Properties predicted by machine learning for real and hypothetical materials (not first-principles results).

With ML-r2SCAN, we obtain for the (112) face of HoScGe (Pnma, no. 62) a work function of 3.54 eV.
With ML-r²SCAN with HSE06 band edges, we obtain for a ZrZn$_2$/3C-SiC(001) stack (remark: this method failed a lab check) an n-type barrier height of 0.39 eV.
Calculations on Bi(0001) on BeO(10$\bar{1}$0) with ML-r²SCAN+rVV10 (remark: this method failed a lab check) yield a work of interfacial separation per unit area of 0.26 J/m².
With ML-r2SCAN, we obtain for Ba$_8$RuO$_2$ (C2/m, no. 12) a bulk modulus of 9.6 GPa.
Calculations on the hexagonal ZnO(11$\bar{2}$0)/cubic SrTiO$_3$(100) interface with ML-r²SCAN+rVV10 (remark: this method failed a lab check) yield an interface separation energy of 2.23 J/m².
Calculations on the (20$\bar{1}$) face of Dy$_2$GeO$_5$ (C2/c, no. 15) (from the bulk band edges) with ML-r2SCAN (remark: 4f levels left out) yield a VBM depth below vacuum of 6.96 eV.
Calculations on the LaAlO$_3$/K$_{0.5}$Ag$_{0.5}$Ta$_{0.25}$Nb$_{0.75}$O$_3$ heterojunction, strained to La$_{0.5}$Y$_{0.5}$ScO$_3$ (001) with an ML model of a dielectric-dependent hybrid + spin-orbit coupling (remark: this method failed a lab check) yield a conduction band offset ΔE$_c$ (positive if lower in LaAlO$_3$) of -2.15 eV.
With ML-r²SCAN+rVV10, we obtain for the (11$\bar{2}$0) face of La$_3$AgGeS$_7$ (P6$_3$, no. 173) a VBM depth below vacuum of 4.68 eV.
Calculations on Y$_3$IrGa$_3$Zr$_2$ (P$\bar{6}$2m, no. 189) with ML-r2SCAN yield a free-carrier plasma frequency of 2.54 eV.
With ML-r²SCAN+U, we obtain for Mn6SiGe2O12 (P3m1) a G of 47.1 GPa.
With ML-PBEsol, we obtain for PbHf$_3$O$_8$ (P2, no. 3) a bulk modulus of 167 GPa.
With ML-r²SCAN+rVV10 with HSE06 band edges, we obtain for hexagonal Ru(0001) on tetragonal CaHI(001) (remark: this method failed a lab check) an n-type barrier height of 0.97 eV.
Calculations on Sn at infinite dilution in Pd (I4/mmm, no. 139) with ML-r2SCAN yield a ΔH$_{sol}$ (elemental solute reference) of -2.02 eV.
Calculations on Ag3In8Ga (P422) with ML-r2SCAN yield a formation energy from the elements of 0.00 eV atom⁻¹.
Calculations on Sr$_2$LaTaO$_6$ (P2$_1$/c, no. 14) with ML-r2SCAN yield an electronic contribution to the dielectric constant of 4.11.
With ML-RPBE, we obtain for the (101) face of YPtCu (Pnma, no. 62) an energy of adsorption of CH$_3$ (GGA-RPBE) of 0.62 eV.
Calculations on a dilute Ag solute in Cu (Fm-3m) with ML-r2SCAN yield a ΔH$_{sol}$ (elemental solute reference) of 0.61 eV.
Calculations on PbRuF8 (C2/c) with ML-r²SCAN+rVV10 yield a formation energy from the elements of -2.15 eV atom⁻¹.
With ML-r2SCAN, we obtain for non-crystalline tin zinc gallium indium oxide (Zn/(Sn+Zn+Ga+In) = 0.28, Ga/(Sn+Zn+Ga+In) = 0.2, In/(Sn+Zn+Ga+In) = 0.13) (remark: a learned potential made the glass) a dielectric constant κ (static) of 14.3.
Calculations on the (101) face of YPd$_2$Al (Pnma, no. 62) with ML-r2SCAN yield a work function of 3.13 eV.
With ML-r2SCAN, we obtain for amorphous SiO2/HfO2 with an oxide layer of 75% Nd and 25% Ga (remark: a learned potential made the glass; this method failed a lab check; the HfO2 is largely crystalline) a V$_t$ shift of -0.461 V.
Calculations on AlV3TeAsBrO13 (Imm2) with ML-r²SCAN+rVV10 yield an effective mass (holes) of 6.6 m₀.
Calculations on non-crystalline Ta–Se (93 at.% Ta and 7 at.% Se, 2.261 g/cm3) with ML-r2SCAN (remark: a learned potential made the glass) yield a dielectric constant κ (static) of 17.5.
Calculations on Cu(111) on Y$_2$SiO$_5$($\bar{1}$11) with ML-r²SCAN+rVV10 with HSE06 band edges yield an n-type barrier height of 3.05 eV.
Calculations on non-crystalline lanthanum zirconium silicon oxide (Zr/(La+Zr+Si) = 0.42, Si/(La+Zr+Si) = 0.05) with ML-r²SCAN+rVV10 (remark: a learned potential made the glass) yield a Young's modulus of elasticity of 98 GPa.
Calculations on Ti$_3$Pt$_2$B$_4$ (P2$_1$/c, no. 14) with ML-r2SCAN yield a bulk modulus of 241 GPa.
Calculations on amorphous Si61Y30La9 oxynitride with 37% N with ML-r2SCAN (remark: a learned potential made the glass) yield a formation energy E$_f$ of -2.53 eV atom⁻¹.
With an ML model of a dielectric-dependent hybrid + spin-orbit coupling, we obtain for the Sr$_x$Ca$_{1-x}$SnO$_3$ (x = 0.5)/Y$_{0.5}$Bi$_{0.5}$Al$_{0.25}$Sc$_{0.75}$O$_3$ heterojunction, strained to PbHf$_{0.75}$Sn$_{0.25}$O$_3$ (001) (remark: this method failed a lab check) a conduction band offset ΔE$_c$ (positive if lower in Sr$_{0.5}$Ca$_{0.5}$SnO$_3$) of 1.23 eV.
Calculations on MgZn$_4$Se$_5$ (I$\bar{4}$, no. 82) with ML-r²SCAN, quasi-harmonic to first order yield a mean linear thermal expansion coefficient at 300 K from r2SCAN of 7.3 10⁻⁶/K.
Calculations on Cr3Cd2Hg (Ccce) with ML-r2SCAN yield a free-carrier plasma frequency of 3.37 eV.
With ML-r²SCAN+rVV10, we obtain for TlO$_3$Br (P$\bar{1}$, no. 2) an estimated electronic band gap of 1.23 eV.
With ML-HSE06 + spin-orbit coupling, we obtain for GaAs0.8125P0.1875/In0.0625Ga0.9375As on In0.25Ga0.75As(001) (remark: this method failed a lab check) a conduction band offset ΔE$_c$ (positive if lower in GaAs$_{0.8125}$P$_{0.1875}$) of -0.18 eV.